ML estimates for materials that may not exist (not calculations)

ML-r2SCAN run on Zn in the Pd matrix (T = 600 K) finished: free energy of grain boundary segregation = -0.1 eV
ML-r2SCAN run on Zn in the Rh matrix (T = 550 K) finished: free energy of grain boundary segregation = -0.2 eV
ML-r2SCAN run on Ta in the Pd matrix (T = 750 K) finished: free energy of grain boundary segregation = 0.0 eV
ML-r2SCAN run on Ba dissolved in Co (hcp) at 850 K finished: free energy of grain boundary segregation = -2.0 eV
ML-r2SCAN run on Au in the Pd matrix (T = 600 K) finished: free energy of grain boundary segregation = -0.2 eV
ML-r2SCAN run on In in the Cu matrix (T = 500 K) finished: free energy of grain boundary segregation = -0.6 eV
ML-r2SCAN run on Tc in the Cu matrix (T = 550 K) finished: free energy of grain boundary segregation = -0.3 eV
ML-r2SCAN run on Zr in the Ni matrix (T = 750 K) finished: free energy of grain boundary segregation = -1.1 eV
ML-r2SCAN run on Sn in the Cu matrix (T = 700 K) finished: free energy of grain boundary segregation = -0.6 eV
ML-r2SCAN run on Nb in Ir at 600 K finished: free energy of grain boundary segregation = -0.3 eV
ML-r2SCAN run on Au in the Cu matrix (T = 700 K) finished: free energy of grain boundary segregation = -0.3 eV
ML-r2SCAN run on Cd in Ni at 650 K finished: free energy of grain boundary segregation = -0.7 eV
ML-r2SCAN run on In in the Ag matrix (T = 700 K) finished: free energy of grain boundary segregation = -0.1 eV
ML-r2SCAN run on Cr in the Ni matrix (T = 500 K) finished: free energy of grain boundary segregation = -0.2 eV
ML-r2SCAN run on O in the Al matrix (T = 500 K) finished: free energy of grain boundary segregation = -0.3 eV
ML-r2SCAN run on Zn in Ta at 600 K finished: free energy of grain boundary segregation = -0.8 eV
ML-r2SCAN run on Sb in the Ir matrix (T = 600 K) finished: free energy of grain boundary segregation = -1.0 eV
ML-r2SCAN run on Zn in the Ta matrix (T = 850 K) finished: free energy of grain boundary segregation = -0.8 eV
ML-r2SCAN run on Bi in Pt at 500 K finished: free energy of grain boundary segregation = -0.7 eV
ML-r2SCAN run on H in the Co matrix (T = 700 K) finished: free energy of grain boundary segregation = -0.2 eV
ML-r2SCAN run on Ta in the Al matrix (T = 750 K) finished: free energy of grain boundary segregation = -0.3 eV
ML-r2SCAN run on N in Pt at 900 K finished: free energy of grain boundary segregation = -0.3 eV
ML-r2SCAN run on Ba in the Ag matrix (T = 700 K) finished: free energy of grain boundary segregation = -1.3 eV
ML-r2SCAN run on K dissolved in Co (hcp) at 600 K finished: free energy of grain boundary segregation = -1.7 eV